Estimated by a model fitted to DFT

Calculations on Se occupying one O site adjacent to substitutional As on the Y site in cubic Y2O3 in Ia-3 with ML-predicted HSE06 yield a defect-pair binding energy for As_Y(-3) + Se_O(0) → As_Y–Se_O(-3) of 1.44 eV. With surrogate HSE06, we obtain for a nearest-neighbor pair of Cl in place of one O atom and Be in place of one Al atom in rhombohedral LaAlO3 a binding energy (positive if they attract) (Be_Al(0) + Cl_O(+1) → Be_Al–Cl_O(+1)) of 0.93 eV. With ML-predicted HSE06, we obtain for the first-neighbour pair formed by C occupying one Zr site and Al at a site normally held by Zr in monoclinic ZrO2 in P21/c a pair binding energy (Al_Zr(-1) + C_Zr(-4) → Al_Zr–C_Zr(-5)) of -0.07 eV. With ML-estimated HSE06, we obtain for the 1NN complex of Si substituting for Hf with O occupying one Hf site in monoclinic HfO2 in P21/c a pair binding energy (O_Hf(-4) + Si_Hf(0) → O_Hf–Si_Hf(-4)) of 1.02 eV. Calculations on As on Si's site next to Lu on Si's site in silicon with ML-estimated HSE06 yield a Fermi-level-dependent binding energy at the conduction band's bottom of 0.95 eV. Calculations on Te on the O site next to a Cl_i interstitial in β-Ga2O3 with surrogate HSE06 yield a binding energy of the pair in charge state +1 of 0.43 eV. Calculations on Na at an interstitial site next to an extra C atom between lattice sites in 4H-SiC with surrogate HSE06 yield a fixed-charge binding energy for C_i(+2) + Na_i(+1) → C_i–Na_i(+3) of -0.74 eV. Calculations on Ge occupying one Al site as a nearest neighbour of Ag occupying one Al site in wurtzite AlN in P63mc with ML-HSE06 yield a binding energy (positive if they attract) (Fermi level at the conduction band's bottom) of -0.43 eV.